{"compound": "CsRbSiTe₃", "space_group": "P2₁/c", "system": "tellurium on the silicon site (Te_Si), at the allowed chemical potentials that minimize its formation energy", "method": "ML-r²SCAN+rVV10 with HSE06 band edges", "remark": "further charges may be stable", "formation energy with Fermi level in mid gap [eV]": 1.04}
{"compound": "(100)-oriented Y₄Pt₂BrCl surface", "space_group": "P4/mmm", "method": "ML-r²SCAN+D4", "work function [eV]": 3.29}
{"compound": "Ta₂NbB₁₂As₆", "space_group": "P6₃/mmc", "method": "ML-r2SCAN", "plasma energy in r2SCAN [eV]": 3.13}
{"compound": "MgCd₄S₅", "space_group": "R3m", "system": "zirconium incorporated on the magnesium sublattice (Zr_Mg)", "method": "ML-HSE06", "remark": "further charges may be stable", "transition level above valence band (+1/0) [eV]": 2.31}